Predictions of a model fitted to DFT for known or invented materials:

Task: estimate the ML-hybrid DFT (HSE06) result for Mg$_2$Sc$_3$GeO$_8$ in #33 (remark: without LO-TO splitting).
Answer: ω$_{max}$(Γ) 721 cm^-1

Q: What does ML-r²SCANh give for Rb$_2$KOsO$_4$ in #2 (remark: without LO-TO splitting)?
A: The ω$_{max}$(Γ) is 840 cm^-1.